Estimates, from a fitted model

Columns: ML-estimated volume per atom [Å³]; ML-estimated highest phonon frequency [cm⁻¹]; ML-estimated formation enthalpy [eV/atom]
C18H15Cl6BO5: 12.27 3500 -0.28